| Compound | Space group | Theory | Remark | top zone-centre optical mode [cm^-1] |
|---|---|---|---|---|
| Y₃GdPr₂H₆O₁₂ | P3̄1m | ML-r²SCAN | without LO-TO splitting | 3455 |
| Cr₃Mn₂Ge₂SbTe₁₂ | R3 | ML-r2SCAN+U | without LO-TO splitting | 220 |
| CoCaP₂O₇ | P2₁/c | ML-r2SCAN+U | without LO-TO splitting | 1210 |
| TlAg2AuBr8 | P21/c | ML-r2SCAN+rVV10 | without LO-TO splitting | 234 |